Machine-learning estimates, not calculations

Calculations on Pnma Pd3B(001) on I-42d CuBSe2(101) with estimated r2SCAN+rVV10 (remark: this method failed a lab check: work of separation) yield a work per unit area to separate the interface into two free surfaces of 1.6 J m-2. With estimated r2SCAN+rVV10, we obtain for P63/mmc Ru(10-10) on P63/mmc Ta4AlC3(0001) a work per unit area to separate the interface into two free surfaces of 6.1 J m-2. Calculations on P63/mmc Pr(0001) on C2/m TaTe2(20-1) with estimated r2SCAN+rVV10 yield a work per unit area to separate the interface into two free surfaces of 2 J m-2. With estimated r2SCAN+rVV10, we obtain for R-3m PtCoO2(0001) on I-42d CuAlSe2(103) (remark: this method failed a lab check: work of separation) a work per unit area to separate the interface into two free surfaces of 3.4 J m-2. With estimated r2SCAN+rVV10, we obtain for Pm-3m TiRu(100) on P42/mnm MgSb2O6(001) (remark: this method failed a lab check: work of separation) a work per unit area to separate the interface into two free surfaces of 5.4 J m-2. With estimated r2SCAN+rVV10, we obtain for Pm-3m ErMg(100) on P63/mmc Re(10-10) a work per unit area to separate the interface into two free surfaces of 3.6 J m-2. Calculations on Pna21 ZnSiN2(100) on Pnnm RuSb2(010) with estimated r2SCAN+rVV10 yield a work per unit area to separate the interface into two free surfaces of 1.5 J m-2. Calculations on Fm-3m Cu(100) on F-43m GaN(100) with estimated r2SCAN+rVV10 (remark: this method failed a lab check: work of separation) yield a work per unit area to separate the interface into two free surfaces of 3.4 J m-2. With estimated r2SCAN+rVV10, we obtain for Pnma Pt2Ge3(100) on I41/a BaAu2O4(100) (remark: this method failed a lab check: work of separation) a work per unit area to separate the interface into two free surfaces of 2.8 J m-2. Calculations on P42/n Hf3Ge(110) on Pnma LaGaO3(100) with estimated r2SCAN+rVV10 (remark: this method failed a lab check: work of separation) yield a work per unit area to separate the interface into two free surfaces of 3.1 J m-2. Calculations on Pnnm NiSb2(010) on Fm-3m YH2(111) with estimated r2SCAN+rVV10 yield a work per unit area to separate the interface into two free surfaces of 1.4 J m-2. Calculations on Ibam Ba2ZnSb2(110) on P42/mnm TiO2(110) with estimated r2SCAN+rVV10 yield a work per unit area to separate the interface into two free surfaces of 0.8 J m-2.